tetragonal Sr<sub>5</sub>Si<sub>3</sub> [I4/mcm, #140]
functional: ML-r2SCAN meta-GGA
remark: probably metallic, and in good metals electrons carry most of the heat
minimum lattice thermal conductivity: 0.543 W/mK

trigonal MgZn<sub>2</sub>Te<sub>2</sub>Se [P3m1, #156]
functional: ML-r2SCAN meta-GGA
maximum thickness-mode electromechanical coupling coefficient k_t²: 0.21 %

tetragonal Ga<sub>2</sub>CrRh [P4/mmm, #123]
functional: ML-r2SCAN meta-GGA
interband part of Im ε(ω) at a photon energy of 0.5 eV: 33.1

Cd2(CN2)F2 [C2/m]
functional: ML-r2SCAN meta-GGA
phonon contribution to the static permittivity: 5.6